{"compound": "barium zinc fluoride (010) covered by InGaAs₂(112) [zincblende (110)]", "method": "ML-r²SCAN+rVV10 with HSE06 band edges", "valence offset (film less substrate) [eV]": 5.22}
{"compound": "ordered Hg₀.₂₅Cd₀.₇₅Se", "space_group": "Pmn2₁", "system": "selenium monovacancy (V_Se)", "method": "ML-r²SCAN+rVV10 with HSE06 band edges", "remark": "further charges may be stable", "transition level above valence band (0/-1) [eV]": 1.38}
{"compound": "melt-quenched amorphous Ge₃₃As₇Se₄₃S₁₇", "method": "an ML model of a learned potential", "density [g/cm³]": 3.91}
{"compound": "BaGeTe₃", "space_group": "C2/m", "method": "ML-r²SCAN+rVV10", "mean electron effective mass [electron masses]": 0.50}